Surrogate-model predictions

1. film of tetragonal ZnSiAs$_{2}$ (110) on cubic RbCl (100): estimated r²SCAN+rVV10 work of separation (WoS) 0.2 J/m²
2. film of orthorhombic ScAlO$_{3}$ (001) on monoclinic ZrSe$_{3}$ (001): estimated r²SCAN+rVV10 work of separation (WoS) 0.4 J/m²